Estimates from a network trained on simulations for possibly hypothetical materials

Y2BIrIn (Imm2); ML-r2SCAN; B$_{0}$ 102 GPa
Zr$_{2}$TeP (Cmcm, #63); ML-r2SCAN; B$_{0}$ 101 GPa
Ti3AlN2 (P63/mmc); ML-r2SCAN+rVV10; B$_{0}$ 198 GPa
Sr$_{2}$CaP$_{2}$ (Cmcm, #63); ML-r2SCAN+rVV10; B$_{0}$ 40.7 GPa